Machine-learning estimates, not calculations

formula & space group & case & theory & result \\
\hline
alpha-GaN & - & $\mathrm{V_{N}}$-$\mathrm{Sb_{Ga}}$ complex & ML-predicted hybrid DFT (HSE06) & E$_b$ for ($\mathrm{Sb_{Ga}}$–$\mathrm{V_{N}}$)$^{3+}$ formed from $\mathrm{Sb_{Ga}}^{2+}$ + $\mathrm{V_{N}}^{1+}$ (isolated defects minus complex) -0.32 eV \\
monoclinic HfO2 & P21/c & B on Hf's site next to In on Hf's site & ML-hybrid DFT (HSE06) & E$_b$ for ($\mathrm{B_{Hf}}$–$\mathrm{In_{Hf}}$)$^{1+}$ formed from $\mathrm{B_{Hf}}^{1+}$ + $\mathrm{In_{Hf}}^{0}$ (isolated defects minus complex) 1.32 eV \\
zinc blende CSi & - & $\mathrm{O_{Si}}$-$\mathrm{Al_{Si}}$ complex & ML-predicted hybrid DFT (HSE06) & E$_b$ for ($\mathrm{Al_{Si}}$–$\mathrm{O_{Si}}$)$^{1+}$ formed from $\mathrm{Al_{Si}}^{1-}$ + $\mathrm{O_{Si}}^{2+}$ (isolated defects minus complex) 1.2 eV \\
monoclinic Ga$_2$O$_3$ & - & $\mathrm{N_{i}}$-$\mathrm{Ge_{Ga}}$ complex & surrogate hybrid DFT (HSE06) & E$_b$ for neutral defects (isolated defects minus complex) 1.91 eV \\
α-Al$_2$O$_3$ & - & $\mathrm{Mg_{Al}}$-$\mathrm{Lu_{Al}}$ complex & ML-predicted hybrid DFT (HSE06) & E$_b$ for ($\mathrm{Lu_{Al}}$–$\mathrm{Mg_{Al}}$)$^{2+}$ formed from $\mathrm{Lu_{Al}}^{1+}$ + $\mathrm{Mg_{Al}}^{1+}$ (isolated defects minus complex) 0.17 eV \\
HfO$_4$Zr & #7 & $\mathrm{P_{Zr}}$-$\mathrm{Ge_{Hf}}$ complex, an ordered alloy & estimated hybrid DFT (HSE06) & E$_b$ for ($\mathrm{Ge_{Hf}}$–$\mathrm{P_{Zr}}$)$^{5-}$ formed from $\mathrm{Ge_{Hf}}^{2-}$ + $\mathrm{P_{Zr}}^{3-}$ (isolated defects minus complex) -0.15 eV \\
2H-AlN & - & $\mathrm{Mn_{Al}}$-$\mathrm{Hf_{Al}}$ complex & estimated hybrid DFT (HSE06) & E$_b$ for Fermi energy at mid-gap (isolated defects minus complex) 0.75 eV \\
diamond cubic Si & - & $\mathrm{Si_{i}}$-$\mathrm{Cr_{i}}$ complex & ML-hybrid DFT (HSE06) & E$_b$ for ($\mathrm{Cr_{i}}$–$\mathrm{Si_{i}}$)$^{1+}$ formed from $\mathrm{Cr_{i}}^{1+}$ + $\mathrm{Si_{i}}^{0}$ (isolated defects minus complex) 1.56 eV \\
beta-N$_4$Si$_3$ & - & $\mathrm{Zr_{Si}}$-$\mathrm{Sn_{Si}}$ complex & ML-hybrid DFT (HSE06) & E$_b$ for ($\mathrm{Sn_{Si}}$–$\mathrm{Zr_{Si}}$)$^{0}$ formed from $\mathrm{Sn_{Si}}^{0}$ + $\mathrm{Zr_{Si}}^{0}$ (isolated defects minus complex) -0.09 eV \\
cubic In$_2$O$_3$ & - & $\mathrm{Sb_{In}}$-$\mathrm{Ba_{In}}$ complex & ML-estimated hybrid DFT (HSE06) & E$_b$ for neutral defects (isolated defects minus complex) 2.77 eV \\
wurtzite OZn & #186 & $\mathrm{Ni_{Zn}}$-$\mathrm{Be_{Zn}}$ complex & estimated hybrid DFT (HSE06) & E$_b$ for ($\mathrm{Be_{Zn}}$–$\mathrm{Ni_{Zn}}$)$^{1+}$ formed from $\mathrm{Be_{Zn}}^{0}$ + $\mathrm{Ni_{Zn}}^{1+}$ (isolated defects minus complex) 0.11 eV \\
zinc blende InP & #216 & $\mathrm{F_{i}}$-$\mathrm{V_{In}}$ complex & surrogate hybrid DFT (HSE06) & E$_b$ for Fermi energy at the conduction band edge (isolated defects minus complex) -0.2 eV \\
α-quartz GeO2 & P3121 & Sb on Ge's site next to Y on Ge's site & ML-predicted hybrid DFT (HSE06) & E$_b$ for ($\mathrm{Sb_{Ge}}$–$\mathrm{Y_{Ge}}$)$^{0}$ formed from $\mathrm{Sb_{Ge}}^{1+}$ + $\mathrm{Y_{Ge}}^{1-}$ (isolated defects minus complex) 0.89 eV \\
HfSiO4 & I41/amd & Lu on Hf's site next to a vacancy of Si & estimated hybrid DFT (HSE06) & E$_b$ for Fermi energy at mid-gap (isolated defects minus complex) -1.18 eV \\
monoclinic O$_2$Zr & - & $\mathrm{Zn_{Zr}}$-$\mathrm{Sc_{Zr}}$ complex & ML-estimated hybrid DFT (HSE06) & E$_b$ for ($\mathrm{Sc_{Zr}}$–$\mathrm{Zn_{Zr}}$)$^{1-}$ formed from $\mathrm{Sc_{Zr}}^{1-}$ + $\mathrm{Zn_{Zr}}^{0}$ (isolated defects minus complex) 0.53 eV \\
diamond-cubic Ge & - & complex of a vanadium interstitial and a substitutional Si atom & ML-predicted hybrid DFT (HSE06) & E$_b$ for Fermi energy at the conduction band edge (isolated defects minus complex) 0.13 eV \\
alpha-quartz O$_2$Si & #154 & complex of a vanadium interstitial and Ge replacing Si & ML-estimated hybrid DFT (HSE06) & E$_b$ for ($\mathrm{Ge_{Si}}$–$\mathrm{vanadium_{i}}$)$^{0}$ formed from $\mathrm{Ge_{Si}}^{0}$ + $\mathrm{vanadium_{i}}^{0}$ (isolated defects minus complex) 1.18 eV \\
2H-MoS$_2$ & - & $\mathrm{La_{Mo}}$-$\mathrm{Ca_{Mo}}$ complex & ML-hybrid DFT (HSE06) & E$_b$ for ($\mathrm{Ca_{Mo}}$–$\mathrm{La_{Mo}}$)$^{3-}$ formed from $\mathrm{Ca_{Mo}}^{2-}$ + $\mathrm{La_{Mo}}^{1-}$ (isolated defects minus complex) -0.56 eV \\
tetragonal SrTiO3 & I4/mcm & P on Sr's site next to Y on Sr's site & ML-predicted hybrid DFT (HSE06) & E$_b$ for Fermi energy at the conduction band edge (isolated defects minus complex) 0.08 eV \\
hexagonal La2O3 & P-3m1 & C on La's site next to Zn on La's site & estimated hybrid DFT (HSE06) & E$_b$ for ($\mathrm{C_{La}}$–$\mathrm{Zn_{La}}$)$^{5-}$ formed from $\mathrm{C_{La}}^{4-}$ + $\mathrm{Zn_{La}}^{1-}$ (isolated defects minus complex) 0.19 eV \\
anatase TiO2 & I41/amd & S on O's site next to interstitial H & ML-estimated hybrid DFT (HSE06) & E$_b$ for ($\mathrm{S_{O}}$–$\mathrm{H_{i}}$)$^{5+}$ formed from $\mathrm{S_{O}}^{4+}$ + $\mathrm{H_{i}}^{1+}$ (isolated defects minus complex) -0.14 eV \\
zinc blende SeZn & #216 & $\mathrm{Cr_{i}}$-$\mathrm{Sn_{Zn}}$ complex & estimated hybrid DFT (HSE06) & E$_b$ for neutral defects (isolated defects minus complex) 0.53 eV \\